Estimates from a network trained on simulations for known or invented materials:

Compound & Symmetry & Case & Method & Result \\
\hline
Cr₂CuO₁₄P₄ & #14 & - & ML-r²SCAN+U & mh* 9 m₀ \\
La₂O₂S & #71 & - & ML-r²SCAN & mh* 1.4 m₀ \\
F₄NiPd & #31 & - & ML-r²SCAN+U & mh* 5 m₀ \\
Cs₆OTe₂ & #71 & - & ML-r²SCAN+rVV10 & mh* 4 m₀ \\
Li5IO6 & C2/m & - & ML-r²SCAN & mh* 2.8 m₀ \\
CaO₄Ru & #141 & - & ML-r²SCAN & mh* 7 m₀ \\
Cl₆KNaPb₂ & #146 & - & ML-r²SCAN+rVV10 & mh* 1.0 m₀ \\
CuMg2AlSe4 & I-42m & - & ML-r²SCAN & mh* 2.5 m₀ \\
Br₁₂Na₂Pb₂PuSr & #2 & - & ML-r²SCAN+rVV10 & mh* 2.6 m₀ \\
Cs2ZnSn2Se6 & C2 & - & ML-r²SCAN+rVV10 & mh* 1.6 m₀ \\
BaCeSb₂ & #166 & - & ML-r²SCAN+rVV10 & mh* 1.1 m₀ \\
FFrO₂Se & #11 & - & ML-r²SCAN & mh* 2.5 m₀ \\
Ag4SiS4 & C2 & carriers: holes & ML-HSE06 with spin-orbit coupling where it matters, averaged at 300 K, over all directions & direction-averaged hole mass from HSE06 1.1 m₀ \\
BiCsHgTe₃ & #63 & - & ML-r²SCAN+rVV10 & mh* 0.5 m₀ \\
Br₉I₃Na₂Sr₂Y₂ & #12 & - & ML-r²SCAN+rVV10 & mh* 2.8 m₀ \\
C₃H₇ClN₈ & #2 & - & ML-r²SCAN+rVV10 & mh* 10 m₀ \\